Surrogate-model predictions for materials that may not exist:

The neutral nitrogen vacancy in CaTi$_{3}$SiN$_{2}$ (P4/nmm, tetragonal) (nitrogen-rich environment) was studied in ML-r²SCAN, where its formation energy E$_{f}$ equals 4.16 eV.
The neutral phosphorus vacancy in Zn$_{2}$GaPN$_{4}$ (Pmn2$_{1}$, orthorhombic) (phosphorus-rich environment) was studied in ML-r²SCAN, where its formation energy E$_{f}$ equals 9.03 eV.
Within ML-r²SCAN, the neutral copper vacancy in Sc$_{4}$CuSn$_{3}$Pt$_{2}$Rh$_{2}$ (P4/mmm, tetragonal) (copper-rich environment) is found to have a formation energy E$_{f}$ of 0.26 eV.
Within ML-r²SCAN, a neutral O vacancy in TiZr2O6 (Pbcn) (O-rich) is found to have a formation energy E$_{f}$ of 6.11 eV.
Within ML-r²SCAN+rVV10, the neutral selenium vacancy in Na$_{4}$AuSe$_{2}$ (P4/mmm, tetragonal) (selenium-rich environment) is found to have a formation energy E$_{f}$ of 3.45 eV.
A neutral Cu vacancy in CoNiCu3 (R3m) (Cu-rich) was studied in ML-r²SCAN, where its formation energy E$_{f}$ equals 1.03 eV.
Within ML-r²SCAN, a neutral Zn vacancy in CaZn15S16 (P42/n) (Zn-rich) is found to have a formation energy E$_{f}$ of 3.92 eV.
The neutral nitrogen vacancy in Fe$_{4}$BiSb$_{3}$N$_{2}$ (Pnma, orthorhombic) (nitrogen-rich environment) was studied in ML-r²SCAN, where its formation energy E$_{f}$ equals 1.50 eV.
The neutral oxygen vacancy in MgIrO$_{4}$ (P2$_{1}$/c, monoclinic) (oxygen-rich environment) was studied in ML-r²SCAN, where its formation energy E$_{f}$ equals 1.97 eV.
Within ML-r²SCAN, a neutral Ta vacancy in ScTa3Mn8 (P3m1) (Ta-rich) is found to have a formation energy E$_{f}$ of 3.45 eV.
Within ML-r²SCAN, the neutral selenium vacancy in SnTi$_{3}$Se (Pnma, orthorhombic) (selenium-rich environment) is found to have a formation energy E$_{f}$ of 4.16 eV.
The neutral phosphorus vacancy in Ga$_{7}$InP$_{8}$ (F$\bar{4}$3m, cubic) (phosphorus-rich environment) was studied in ML-r²SCAN, where its formation energy E$_{f}$ equals 3.57 eV.
The neutral nitrogen vacancy in Al$_{4}$FeZr$_{7}$N$_{12}$ (P4mm, tetragonal) (nitrogen-rich environment) was studied in ML-r²SCAN, where its formation energy E$_{f}$ equals 1.81 eV.
Within ML-r²SCAN, the neutral tungsten vacancy in Mg$_{2}$WO$_{3}$F$_{4}$ (Cc, monoclinic) (tungsten-rich environment) is found to have a formation energy E$_{f}$ of 15.10 eV.
The neutral oxygen vacancy in C$_{13}$H$_{20}$O$_{4}$ (C2, monoclinic) (oxygen-rich environment) was studied in ML-r²SCAN+rVV10, where its formation energy E$_{f}$ equals 2.79 eV.
The neutral osmium vacancy in AcOsGe$_{3}$ (Pm$\bar{3}$n, cubic) (osmium-rich environment) was studied in ML-r²SCAN, where its formation energy E$_{f}$ equals 1.23 eV.
The neutral phosphorus vacancy in Rh$_{4}$AgP$_{12}$ (Im$\bar{3}$, cubic) (phosphorus-rich environment) was studied in ML-r²SCAN, where its formation energy E$_{f}$ equals 1.69 eV.
Within ML-r²SCAN+rVV10, the neutral oxygen vacancy in Sr$_{2}$MnGeO$_{6}$ (Fm$\bar{3}$m, cubic) (oxygen-rich environment) is found to have a formation energy E$_{f}$ of 2.52 eV.
Within ML-r²SCAN, the neutral chromium vacancy in Cr$_{13}$Si$_{3}$ (Pm$\bar{3}$m, cubic) (chromium-rich environment) is found to have a formation energy E$_{f}$ of 1.18 eV.
The neutral oxygen vacancy in TbGeO (P$\bar{6}$2m, hexagonal) (oxygen-rich environment) was studied in ML-r²SCAN, where its formation energy E$_{f}$ equals 6.01 eV.
The neutral nitrogen vacancy in Mo$_{5}$N$_{4}$ (P3m1, trigonal) (nitrogen-rich environment) was studied in ML-r²SCAN, where its formation energy E$_{f}$ equals 1.51 eV.
Within ML-r²SCAN, a neutral N vacancy in AlTa3N6 (Ibca) (N-rich) is found to have a formation energy E$_{f}$ of 2.25 eV.
Within ML-r²SCAN+U, the neutral oxygen vacancy in Cu$_{16}$Cd$_{7}$GaO$_{32}$ (I$\bar{4}$, tetragonal) (oxygen-rich environment) is found to have a formation energy E$_{f}$ of 0.36 eV.
The neutral zirconium vacancy in Zr$_{6}$Rh$_{7}$Al$_{16}$ (Fm$\bar{3}$m, cubic) (zirconium-rich environment) was studied in ML-r²SCAN, where its formation energy E$_{f}$ equals 3.18 eV.
The neutral molybdenum vacancy in Gd$_{2}$MoO$_{6}$ (P2$_{1}$2$_{1}$2$_{1}$, orthorhombic) (molybdenum-rich environment) was studied in ML-r²SCAN, where its formation energy E$_{f}$ equals 13.23 eV.
Within ML-r²SCAN, the neutral oxygen vacancy in SrGaTeO$_{5}$ (C2/c, monoclinic) (oxygen-rich environment) is found to have a formation energy E$_{f}$ of 1.95 eV.
Within ML-r²SCAN, a neutral K vacancy in K6CuZr2O8 (P-1) (K-rich) is found to have a formation energy E$_{f}$ of 2.56 eV.
Within ML-r²SCAN, the neutral oxygen vacancy in BaPd$_{3}$O$_{6}$ (Cmmm, orthorhombic) (oxygen-rich environment) is found to have a formation energy E$_{f}$ of 2.05 eV.
Within ML-r²SCAN, a neutral Rh vacancy in Ra2Rh6O11 (Pnnm) (Rh-rich) is found to have a formation energy E$_{f}$ of 1.71 eV.
The neutral nitrogen vacancy in C$_{2}$Zr$_{3}$N$_{4}$ (C2/m, monoclinic) (nitrogen-rich environment) was studied in ML-r²SCAN, where its formation energy E$_{f}$ equals 2.38 eV.
The neutral selenium vacancy in TiSe$_{2}$ (R$\bar{3}$m, rhombohedral) (selenium-rich environment) was studied in ML-r²SCAN+rVV10, where its formation energy E$_{f}$ equals 1.99 eV.
Within ML-r²SCAN, the neutral cerium vacancy in Ce$_{2}$Ru$_{3}$Ge$_{5}$ (Ibam, orthorhombic) (cerium-rich environment) is found to have a formation energy E$_{f}$ of 4.21 eV.